Properties predicted by machine learning for possibly hypothetical materials

When intermetallic ZnPd2Pt in #166 is calculated with ML-DFT-r2SCAN, the absorptive part ε_2 of the complex permittivity for 633 nm light is 18.0. We ran ML-DFT-r2SCAN on Ba5Cd5Sn2Pt2Rh2 in #107 and found that its absorptive part ε_2 of the complex permittivity for 633 nm light is 14.1. When Ni6ZnSn in Fm-3m is calculated with ML-DFT-r2SCAN, the absorptive part ε_2 of the complex permittivity for 633 nm light is 20.5. We ran ML-DFT-r2SCAN on V2MnAl9 in P4/mmm and found that its absorptive part ε_2 of the complex permittivity for 633 nm light is 25.8. When intermetallic CaSrGa3 in #63 is calculated with ML-DFT-r2SCAN, the absorptive part ε_2 of the complex permittivity for 633 nm light is 15.6. We ran ML-DFT-r2SCAN on intermetallic AgOs2 in #194 and found that its absorptive part ε_2 of the complex permittivity for 633 nm light is 34.4. When the silver zinc selenide Ag6ZnSe4 in #147 is calculated with ML-DFT-r2SCAN, the absorptive part ε_2 of the complex permittivity for 633 nm light is 6.5. When intermetallic TiGa8PtRh2 in #8 is calculated with ML-DFT-r2SCAN, the absorptive part ε_2 of the complex permittivity for 633 nm light is 24.0. We ran ML-DFT-r2SCAN on intermetallic Zr4RhZn in #123 and found that its absorptive part ε_2 of the complex permittivity for 633 nm light is 26.8. We ran ML-DFT-r2SCAN on V4Nb2Cr3 in P-3m1 and found that its absorptive part ε_2 of the complex permittivity for 633 nm light is 29.8. We ran ML-DFT-r2SCAN on La2SbO2 in #139 and found that its absorptive part ε_2 of the complex permittivity for 633 nm light is 0.1. When WFeRuRh in F-43m is calculated with ML-DFT-r2SCAN, the absorptive part ε_2 of the complex permittivity for 633 nm light is 40.8. We ran ML-DFT-r2SCAN on intermetallic Sc2AgAl9 in #123 and found that its absorptive part ε_2 of the complex permittivity for 633 nm light is 37.8. When intermetallic Li3Cr2Nb2 in #12 is calculated with ML-DFT-r2SCAN, the absorptive part ε_2 of the complex permittivity for 633 nm light is 23.1. When LaPd2S2 in C2/m is calculated with ML-DFT-r2SCAN, the absorptive part ε_2 of the complex permittivity for 633 nm light is 9.4. We ran ML-r²SCAN+rVV10 on the calcium titanium antimonide CaTiSb2 in #160 and found that its absorptive part ε_2 of the complex permittivity for 633 nm light is 9.3. We ran ML-DFT-r2SCAN on intermetallic Mg2PtZn in #11 and found that its absorptive part ε_2 of the complex permittivity for 633 nm light is 14.7. When intermetallic YZn9 in #12 is calculated with ML-DFT-r2SCAN, the absorptive part ε_2 of the complex permittivity for 633 nm light is 32.3. We ran ML-DFT-r2SCAN on the lanthanum tin nitride La4Sn2N in #139 and found that its absorptive part ε_2 of the complex permittivity for 633 nm light is 13.4. When the barium iridium germanide BaIr2Ge in #62 is calculated with ML-DFT-r2SCAN, the absorptive part ε_2 of the complex permittivity for 633 nm light is 19.4. When intermetallic Sc3Ru2Sn3 in #189 is calculated with ML-DFT-r2SCAN, the absorptive part ε_2 of the complex permittivity for 633 nm light is 18.8. When intermetallic ScCoGa2 in #63 is calculated with ML-DFT-r2SCAN, the absorptive part ε_2 of the complex permittivity for 633 nm light is 18.7. When intermetallic Ag3Al13 in #38 is calculated with ML-DFT-r2SCAN, the absorptive part ε_2 of the complex permittivity for 633 nm light is 28.7. We ran ML-DFT-r2SCAN on the magnesium titanium carbide Mg2Ti6C7 in #225 and found that its absorptive part ε_2 of the complex permittivity for 633 nm light is 15.8. We ran ML-DFT-r2SCAN on RaSr2CrGaN3 in #123 and found that its absorptive part ε_2 of the complex permittivity for 633 nm light is 4.8. When intermetallic Nb2Co3Sn2 in #12 is calculated with ML-DFT-r2SCAN, the absorptive part ε_2 of the complex permittivity for 633 nm light is 27.0. We ran ML-DFT-r2SCAN on intermetallic Zr2TiPdAl in #123 and found that its absorptive part ε_2 of the complex permittivity for 633 nm light is 23.2. When the magnesium tin antimonide Mg2SnSb in #123 is calculated with ML-DFT-r2SCAN, the absorptive part ε_2 of the complex permittivity for 633 nm light is 8.8. We ran ML-DFT-r2SCAN on intermetallic Pd4Sc3Ga in #139 and found that its absorptive part ε_2 of the complex permittivity for 633 nm light is 6.0. When SrAu6As4 in P-6m2 is calculated with ML-DFT-r2SCAN, the absorptive part ε_2 of the complex permittivity for 633 nm light is 17.0. When BaNi3PPd4Pt in #71 is calculated with ML-DFT-r2SCAN, the absorptive part ε_2 of the complex permittivity for 633 nm light is 19.8. We ran ML-r²SCAN+rVV10 on Y6Hf2Hg6Sb6Se13 in #139 and found that its absorptive part ε_2 of the complex permittivity for 633 nm light is 7.6.